ML estimates for possibly hypothetical materials (not simulated directly):

When Ce2NBr3 (No. 12) is calculated with ML-r²SCAN+rVV10, the mean electron effective mass is 8 electron masses.

When YBr4 (C2/m) is calculated with ML-r²SCAN+rVV10, the mean electron effective mass is 2.0 electron masses.

When C9H18FN (No. 4) is calculated with ML-r²SCAN+rVV10, the mean electron effective mass is 2.8 electron masses.

We ran ML-r²SCAN+rVV10 on KNa4Ta2TlSe8 (No. 42) and found that its mean electron effective mass is 1.5 electron masses.

We ran ML-r²SCAN+rVV10 on BaSrMgP2 (No. 36) and found that its mean electron effective mass is 0.4 electron masses.

We ran ML-r2SCAN on YPS4 (No. 142) and found that its mean electron effective mass is 1.8 electron masses.

When Y2Zn2Se5 (No. 137) is calculated with ML-r²SCAN+rVV10, the mean electron effective mass is 0.3 electron masses.

When Ca2ZnZrS5 (No. 36) is calculated with ML-r2SCAN, the mean electron effective mass is 0.6 electron masses.

We ran ML-r2SCAN on KSrSbO4 (No. 107) and found that its mean electron effective mass is 0.5 electron masses.

When BaMg2P2 (No. 70) is calculated with ML-r²SCAN+rVV10, the mean electron effective mass is 0.4 electron masses.

We ran ML-HSE06 with spin-orbit coupling where it matters, over all directions on PbTiO4 (No. 18) and found that its mean electron effective mass is 0.6 electron masses.

We ran ML-r²SCAN+rVV10 on Rb2CaCeSe4 (No. 10) and found that its mean electron effective mass is 32 electron masses.

We ran ML-r2SCAN on Fr2(HF2)2F (No. 2) and found that its mean electron effective mass is 12 electron masses.

When BiIn3S6 (No. 62) is calculated with ML-r2SCAN, the mean electron effective mass is 0.5 electron masses.

We ran ML-r²SCAN+rVV10 on B10H10BrNO3S (No. 2) and found that its mean electron effective mass is 6 electron masses.

We ran ML-r2SCAN on Cs2InCrSe4 (No. 10) and found that its mean electron effective mass is 0.7 electron masses.

When Ba3Sc2O5I2 (No. 139) is calculated with ML-r²SCAN+rVV10, the mean electron effective mass is 0.9 electron masses.

When La3AlMnSe7 (No. 69) is calculated with ML-r²SCAN+rVV10, the mean electron effective mass is 2.0 electron masses.

When Ti2Sr(AsO4)2 (No. 14) is calculated with ML-r2SCAN, the mean electron effective mass is 6 electron masses.

We ran ML-r²SCAN+U on MnAl3V4Fe3Ag6O24 (No. 2) and found that its mean electron effective mass is 18 electron masses.

When CsLiBeH4 (No. 11) is calculated with ML-r2SCAN, the mean electron effective mass is 0.9 electron masses.

When CsAlF4 (No. 189) is calculated with ML-r2SCAN, the mean electron effective mass is 0.5 electron masses.

We ran ML-r²SCAN+rVV10 on TlBiMgBr6 (No. 163) and found that its mean electron effective mass is 0.9 electron masses.

When Be4InTeAs2P (No. 139) is calculated with ML-r²SCAN+rVV10, the mean electron effective mass is 0.4 electron masses.

We ran ML-r2SCAN on CrFeBiS2O2 (R-3m) and found that its mean electron effective mass is 3 electron masses.

When C8H23Br2P3V (No. 9) is calculated with ML-r²SCAN+rVV10, the mean electron effective mass is 19 electron masses.

We ran ML-r2SCAN on Ca2PdPtO6 (No. 8) and found that its mean electron effective mass is 2.1 electron masses.

We ran ML-r²SCAN+rVV10 on Sr3GaAs3 (No. 62) and found that its mean electron effective mass is 0.4 electron masses.

When U2H2IBr3 (No. 156) is calculated with ML-r²SCAN+rVV10, the mean electron effective mass is 3 electron masses.

When GaAlV2O6 (P1) is calculated with ML-r²SCAN+U, the mean electron effective mass is 8 electron masses.

We ran ML-r2SCAN on Cs18Mg4Te6Pt2O11 (No. 1) and found that its mean electron effective mass is 12 electron masses.

When KAgF2 (No. 166) is calculated with ML-r2SCAN, the mean electron effective mass is 0.6 electron masses.